Values estimated by a neural network for materials that may not exist (not simulated directly):

compound, symmetry, functional, surface energy [J/m²]
Sc2CoIn (001) surface, "P4/mmm, no. 123", ML-r2SCAN meta-GGA, 1.37